Output of a DFT surrogate for real and hypothetical materials

With ML-DFT (r2SCAN), we obtain for Re3Zr on amorphous Al2O3 (remark: a learned potential made the glass) a work per unit area to separate the interface without relaxation of 2.88 J/m². Calculations on the Ti₃Pd–HfO₂ interface with ML-DFT (r2SCAN) (remark: a learned potential made the glass) yield a work per unit area to separate the interface without relaxation of 3.66 J/m². Calculations on the Al₃Sb–ZrO₂ interface, with 4.5 O/nm² at the interface with ML-DFT (r2SCAN) (remark: a learned potential made the glass) yield a work per unit area to separate the interface without relaxation of 3.19 J/m². Calculations on Cr3Mn on amorphous Al2O3 with ML-DFT (r2SCAN) (remark: a learned potential made the glass) yield a work per unit area to separate the interface without relaxation of 2.49 J/m². Calculations on the Co₃Pt–HfO₂ interface, with 4.5 O/nm² at the interface with ML-DFT (r2SCAN) (remark: a learned potential made the glass) yield a work per unit area to separate the interface without relaxation of 2.55 J/m². Calculations on IrRe on amorphous HfSiO4 with ML-DFT (r2SCAN) (remark: a learned potential made the glass) yield a work per unit area to separate the interface without relaxation of 1.16 J/m². With ML-DFT (r2SCAN), we obtain for the MoN–HfO₂ interface, with 2 O/nm² at the interface (remark: a learned potential made the glass) a work per unit area to separate the interface without relaxation of 3.36 J/m². With ML-DFT (r2SCAN), we obtain for the crystalline NbPt–SiO₂ interface (remark: a learned potential made the glass) a work per unit area to separate the interface without relaxation of 1.90 J/m². With ML-DFT (r2SCAN), we obtain for the PtY–SiO₂ interface (remark: a learned potential made the glass) a work per unit area to separate the interface without relaxation of 1.79 J/m². With ML-DFT (r2SCAN), we obtain for the ScRu–ZrO₂ interface (remark: a learned potential made the glass) a work per unit area to separate the interface without relaxation of 4.12 J/m². With ML-DFT (r2SCAN), we obtain for the crystalline W₃Ti–HfO₂ interface (remark: a learned potential made the glass) a work per unit area to separate the interface without relaxation of 3.39 J/m². Calculations on the largely disordered Pt₃Y–ZrO₂ interface, with 4.5 O/nm² at the interface with ML-DFT (r2SCAN) (remark: a learned potential made the glass) yield a work per unit area to separate the interface without relaxation of 3.79 J/m².